Machine-learning estimates, not calculations

* 4H-SiC (P63mc), As on Si's site next to Ta on C's site: estimated hybrid DFT (HSE06) pairing energy (n-type limit, E_F = E_c, positive = bound) 1.37 eV
* HfO2 (Pca21), P on Hf's site next to Y on Hf's site: ML-hybrid DFT (HSE06) pairing energy ((P_Hf-Y_Hf)^+1 formed from P_Hf^+1 + Y_Hf^0, positive = bound) 0.56 eV
* α-quartz SiO2 (P3221), Fe on Si's site next to Hf on Si's site: ML-hybrid DFT (HSE06) (remark: shallow levels aren't counted) (0/-1) charge transition level below the CBM 5.26 eV
* alpha-GaN, pair made of Te replacing N and Te replacing N: surrogate hybrid DFT (HSE06) (remark: shallow levels aren't counted) (+3/+2) charge transition level above the VBM 0.05 eV
* Si2N2O (Cmc21), Cl on O's site next to W on Si's site: ML-estimated hybrid DFT (HSE06) pairing energy ((Cl_O-W_Si)^+2 formed from Cl_O^+1 + W_Si^+1, positive = bound) -0.31 eV
* ZB GaAs, pair made of S replacing As and Re replacing Ga: surrogate hybrid DFT (HSE06) pairing energy (p-type limit, E_F = E_v, positive = bound) -0.48 eV
* m-ZrO2, pair made of Mn replacing Zr and Ga replacing Zr: ML-hybrid DFT (HSE06) (remark: shallow levels aren't counted) (+3/+2) charge transition level below the CBM 5.08 eV
* wurtzite ZnO (P63mc), Li on Zn's site next to interstitial Na: ML-predicted hybrid DFT (HSE06) pairing energy (p-type limit, E_F = E_v, positive = bound) 0.69 eV